P20Te3 [Pc] by ML-HSE -> estimated VBM–CBM gap 1.05 eV